All values below are estimates from a machine-learned model of what the named method would give, not calculations or measurements. Some random noise has been added.

For a substitutional Si atom located at the Ge(110)/Ni3Si boundary (remark: an idealized interface), the ML-predicted DFT (r2SCAN) dopant segregation energy (best interface site relative to the semiconductor interior, negative if the interface is preferred) is -0.5 eV.
If you need the pairing energy (positive = bound) for neutral defects for a nearest-neighbor Pt_Ge–C_Ge pair in α-Ge, ML-predicted hybrid DFT (HSE06) gives -0.2 eV.
The pairing energy for neutral defects (positive = bound) that ML-predicted hybrid DFT (HSE06) assigns to interstitial F adjacent to substitutional Ti in Si (elemental silicon) is 1.3 eV.
The entry for Pb(001) deposited over 4.6e14 atoms/cm² of H on YF3(001) (remark: this method failed a lab check: a work of adhesion's change between two substrates) records the ML-predicted r2SCAN+rVV10 relaxed work of adhesion as 0.3 J m-2.
